Machine-learning estimates for materials that may not exist.

formula; space group; case; method; remark; result
a-Al0.5Y0.5O1.09N0.27 on Ge; -; -; ML-r2SCAN with hybrid band edges; "a learned potential made the glass; this method failed a lab check"; electron barrier 2.34 eV
cubic InSb (110)/cubic MgRh2O4 (100) interface; -; -; ML-r2SCAN+rVV10 with HSE06 band edges; -; valence offset (film less substrate) 1.12 eV
MgBe2Te3; Cmc21; Li on Be's site; an ML model of the study of a defect (r2SCAN, against HSE06's band edges, with one trapped carrier's self-interaction removed); further charges may be stable; defect's formation energy in mid-gap, under the growth that favours it -0.28 eV
NiCuSm2Ca2I2O6; P2_1/m; -; ML-DFT-r2SCAN; -; shear modulus 29.3 GPa
MnMgSi4O10; P4/ncc; -; ML-r2SCAN, with HSE06's ε∞; -; static permittivity 5.30
Mn; I-43m; dilute solid solution of aluminum; ML-DFT-r2SCAN; -; heat of solution from its element -0.81 eV
TiNaRb3O4; P2_1/c; -; ML-DFT-r2SCAN; -; hole mass 16.8 m_e
Ni2K3SbO6; P6_322; -; ML-r2SCAN+U; -; energy of formation -1.60 eV per atom
Zn3Li2S4(011) surface; Ibam; from the bulk band edges; ML-DFT-HSE06; -; ionization potential 6.51 eV
NaLi2LaP2; P-3m1; (10-11) surface; ML-DFT-r2SCAN; -; adsorption energy of C by r2SCAN 3.88 eV
ordered CoAs0.5P0.5; P2_1/c; -; ML-DFT-HSE06; -; predicted band gap 0.00 eV
amorphous Al75Si17La8 oxide; -; -; ML-DFT-r2SCAN; a learned potential made the glass; formation energy -3.15 eV/atom
cubic CsAu (110)/chalcopyrite CuBS2 (110) interface; -; -; ML-r2SCAN+rVV10 with HSE06 band edges; -; valence offset (film less substrate) 1.14 eV
In0.1875Al0.6875Ga0.125As/GaAs1−xPx (x = 0.125) interface on GaAs(110); -; -; ML-HSE06+SOC; this method failed a lab check; hole barrier from the first layer into the second -0.24 eV
ZrHf2Si2Se; Pmmn; -; ML-DFT-r2SCAN; -; plasma frequency 3.66 eV
CdRbCsI4(001) surface; P2_1/m; from the bulk band edges; ML-r2SCAN+rVV10; -; ionization potential 5.29 eV
ordered Hg0.5Zn0.5S2; P2_1/c; -; ML-DFT-HSE06; -; predicted band gap 2.02 eV
Cd3CaSe4; P-3m1; -; ML-r2SCAN+rVV10; -; bulk modulus 51.7 GPa
a-Fe-Ca-Nb (27 at.% Ca and 3 at.% Nb, balance Fe); -; -; ML-DFT-r2SCAN; a learned potential made the glass; formation energy 0.20 eV/atom
tetragonal BaSe3 (100)/tetragonal HfO2 (001) interface, fit 3; -; -; ML-r2SCAN+rVV10 with HSE06 band edges; -; valence offset (film less substrate) 2.94 eV
Ca3GeO6(121) surface; Pnma; from the bulk band edges; ML-DFT-HSE06; -; ionization potential 6.52 eV
InAs1−xPx (x = 0.9375)/In0.75Ga0.25As0.0625P0.9375 interface on In0.5Ga0.5As(001); -; -; ML-HSE06+SOC; this method failed a lab check; electron barrier from the first layer into the second 0.06 eV
NiHfV2O8; P-3m1; (01-11) surface, from the bulk band edges; ML-DFT-HSE06; -; ionization potential 8.83 eV
Mn24HfSb7Se48; Cm; -; ML-r2SCAN+rVV10; -; predicted band gap 0.00 eV